# Output of a DFT surrogate for materials that may not exist (not simulated directly)

ML-r2SCAN+rVV10 with HSE06 band edges run on Y3Al5O12(110) [Ia-3d] on top of BeTe(110) [F-43m] finished: valence band step from the substrate to the film = -3.61 eV
ML-DFT (r2SCAN) run on Pd3B deposited on ZnSe(001) finished: interfacial energy σ = 0.92 J m-2
ML-DFT (r2SCAN) run on CaWTeO5F2 in P21/c finished: CBM effective mass = 3.4 m_0
ML-r2SCAN+rVV10 run on lithium aluminum sulfide (LiAl2S4) in R-3m, (0001) slab finished: vacuum work function = 5.93 eV
ML-r2SCAN+rVV10 run on non-crystalline Si-Hf-Ta-Ti-O (cation ratio Si:Hf:Ta:Ti = 38:25:23:14) (remark: a learned potential made the glass) finished: energy of formation = -3.18 eV/atom
ML-HSE06 + spin-orbit coupling run on GaAs1−xSbx (x = 0.6875)/InxGa1−xSb (x = 0.5) grown on In0.375Al0.625As(001) (remark: this method failed a lab check) finished: conduction band step from the first layer to the second layer = -0.09 eV
ML-DFT (r2SCAN) run on beryllium hafnium nitride (Be5Hf2N6) in Pmm2 finished: bulk modulus B = 207 GPa
ML-r2SCAN+rVV10 run on YSiTe3 in P2_1/c finished: hole effective mass mh* = 0.86 m_0